Learned estimates of DFT results for materials that may not exist (not simulated directly).

We ran ML-r²SCAN on intermetallic YCo2Ga (Pmmn) and found that its reflectance (λ = 450 nm) is 52 %.
We ran ML-r²SCAN on LaSi8Ga4 (I4/mmm) and found that its reflectance (λ = 450 nm) is 63 %.
We ran ML-r2SCAN+rVV10 on La6P2Te3O (C2/m) and found that its reflectance (λ = 450 nm) is 27 %.
We ran ML-r²SCAN on intermetallic Ca2MgAu4Al3 (P-4m2) and found that its reflectance (λ = 450 nm) is 69 %.
When intermetallic Ca3Cu7Sn2 (R-3m) is calculated with ML-r²SCAN, the reflectance (λ = 450 nm) is 56 %.
We ran ML-r²SCAN on CaNi2Si (Pmmn) and found that its reflectance (λ = 450 nm) is 49 %.
We ran ML-r²SCAN on Hf3Ca6Ge2N4 (Pm-3m) and found that its reflectance (λ = 450 nm) is 36 %.
When intermetallic NiRuZnGa (Ama2) is calculated with ML-r²SCAN, the reflectance (λ = 450 nm) is 47 %.
When Si4CuPd (P4/mcc) is calculated with ML-r²SCAN, the reflectance (λ = 450 nm) is 58 %.
When zinc gold antimonide (Zn6AuSb2) (P-62m) is calculated with ML-r2SCAN+rVV10, the reflectance (λ = 450 nm) is 65 %.
We ran ML-r²SCAN on zinc gallium silicide (ZnGaSi2) (Pnma) and found that its reflectance (λ = 450 nm) is 56 %.
We ran ML-r²SCAN on intermetallic Sc4CuZn2Ga (R-3m) and found that its reflectance (λ = 450 nm) is 45 %.
When Ba4SrAl5Ge (P-6m2) is calculated with ML-r²SCAN, the reflectance (λ = 450 nm) is 50 %.
We ran ML-r²SCAN on Zr6Cd2GaSb5 (I-4) and found that its reflectance (λ = 450 nm) is 45 %.
When intermetallic LaRh12Co6 (R-3m) is calculated with ML-r²SCAN, the reflectance (λ = 450 nm) is 66 %.
We ran ML-r²SCAN on intermetallic HfCo4Rh (F-43m) and found that its reflectance (λ = 450 nm) is 55 %.
When Sc4In3O4 (Amm2) is calculated with ML-r²SCAN, the reflectance (λ = 450 nm) is 51 %.
We ran ML-r²SCAN on BaNi5Ga3 (P-62c) and found that its reflectance (λ = 450 nm) is 48 %.
We ran ML-r²SCAN on CuGe4P4 (P1) and found that its reflectance (λ = 450 nm) is 43 %.
When Mg2Ag6Al (C2/m) is calculated with ML-r²SCAN, the reflectance (λ = 450 nm) is 67 %.
We ran ML-r²SCAN on intermetallic Ru2MoIn (P4/mmm) and found that its reflectance (λ = 450 nm) is 58 %.
We ran ML-r2SCAN+rVV10 on yttrium indium selenide (Y6InSe5) (C2/m) and found that its reflectance (λ = 450 nm) is 30 %.
We ran ML-r²SCAN on Ti9Co2Cu6Ni4 (C2/m) and found that its reflectance (λ = 450 nm) is 52 %.
We ran ML-r²SCAN on intermetallic CaYPt2Al2 (R3m) and found that its reflectance (λ = 450 nm) is 46 %.